Properties predicted by machine learning for possibly hypothetical materials (not calculations).

| Compound | Symmetry | System | Method | Remark | Result |
|---|---|---|---|---|---|
| tetragonal ThOS(001) deposited on rhombohedral AgScO$_2$(01$\bar{1}$2) | - | - | ML-r2SCAN+rVV10 with HSE06 band edges | - | valence band discontinuity ΔE$_v$ (positive if higher in the film) 0.18 eV |
| tetragonal PuMoSb$_4$Rh$_2$ | No. 123 | - | ML-r2SCAN | - | formation energy -0.43 eV atom⁻¹ |
| monoclinic CsYGeSe$_3$ | No. 11 | Vac$_{Y}^{0}$, Y-rich | ML-r2SCAN+rVV10 | - | formation energy 7.67 eV |
| SrBeNb2CdS6 | C2/c | - | ML-r2SCAN | - | effective mass (holes) 0.75 m_e |
| tetragonal LaMg$_7$In$_2$Fe$_3$ | No. 125 | (111) face | ML-RPBE | - | RPBE-calculated oxygen adsorption energy ΔE_O* -1.96 eV |
| PtSn/Si(100) interface, with B segregation | - | - | ML-r2SCAN with HSE06 band edges | this method failed a lab check | n-SBH 0.80 eV |
| Cr5Si2B | I4/mcm | (001) surface | ML-RPBE | - | ΔE_OOH* (RPBE) 2.37 eV |
| tetragonal AgZn$_2$GaTe$_4$ | No. 121 | Ga$_{Zn}$ | ML-r2SCAN with HSE06 band edges | further charges may be stable | (+/0) charge transition level above the VBM 1.56 eV |
| monoclinic Be$_3$TeSe$_2$ | No. 9 | Vac$_{Se}^{0}$, Se-rich | ML-r2SCAN+rVV10 | - | formation energy 5.03 eV |
| AuCu$_3$/4H-SiC(000$\bar{1}$) interface | - | - | ML-r2SCAN | - | interface energy per unit area 1.63 J m-2 |
| orthorhombic RuHf$_2$Ir$_2$ | No. 71 | - | ML-r2SCAN | - | shear modulus μ 65 GPa |
| PtSi3P2 | P1 | O on P's site | ML-r2SCAN with HSE06 band edges | further charges may be stable | (+/0) charge transition level above the VBM 0.59 eV |
| amorphous aluminum silicon oxynitride (Al$_{0.58}$Si$_{0.42}$O$_{0.965}$N$_{0.497}$) | - | - | ML-r2SCAN | a learned potential made the glass | ε(0) 8.0 |
| β-AlGaO$_3$/β-Ga$_2$O$_3$ heterojunction, pseudomorphic on β-In$_{0.25}$Ga$_{1.75}$O$_3$(010) | - | - | an ML model of a dielectric-dependent hybrid + SOC | this method failed a lab check | valence band discontinuity ΔE$_v$ (positive if higher in the first layer) -0.01 eV |
| orthorhombic LuMgAsSe | No. 62 | - | ML-r2SCAN | - | optical dielectric constant calculated with r2SCAN 7.63 |
| BaLa5YTe3O7 | Cm | - | ML-r2SCAN | - | optical dielectric constant calculated with r2SCAN 5.81 |
| rhombohedral Sr$_3$P$_2$O$_8$(0001) deposited on t-HfO$_2$(100) | - | - | ML-r2SCAN+rVV10 with HSE06 band edges | - | valence band discontinuity ΔE$_v$ (positive if higher in the film) -0.53 eV |
| monoclinic Na$_3$Ag$_3$ZnH$_8$ | No. 9 | - | ML-HSE06 | - | predicted energy band gap 2.57 eV |
| YRu2Sr2 | I4/mmm | (001) surface | ML-r2SCAN | - | E$_{vac}$ − E$_F$ 2.59 eV |
| crystalline Cr$_3$W/amorphous Al$_2$O$_3$ | - | - | ML-r2SCAN | a learned potential made the glass; this method failed a lab check | gate electrode EWF 4.22 eV |
| LaC$_2$/ZnTe(110) interface | - | - | ML-r2SCAN with HSE06 band edges | this method failed a lab check | n-SBH 0.62 eV |
| cubic Zr$_3$GaB | No. 221 | - | ML-r2SCAN, quasi-harmonic to first order | - | mean linear thermal expansion coefficient at 300 K from r2SCAN 6.7 ppm/K |
| amorphous Nb90Ba10 oxynitride with 63% N | - | - | ML-r2SCAN | a learned potential made the glass | ε(0) 30.6 |
| amorphous Si$_{0.51}$W$_{0.39}$In$_{0.1}$ | - | - | ML-r2SCAN with HSE06's shift | a learned potential made the glass; this method failed a lab check | predicted optical band gap (Tauc) 2.32 eV |